Calculated results with some random noise added

{"compound": "4H-SiC", "system": "phosphorus at a silicon site next to a fluorine atom at an interstitial site", "method": "approximate HSE06", "complex binding energy with E_F at mid-gap [eV]": 0.09}
{"compound": "HfO2", "space_group": "Pca21", "system": "interstitial H beside N substituting for O", "method": "approximate HSE06", "transition level for +2/0 relative to the VBM [eV]": 1.53}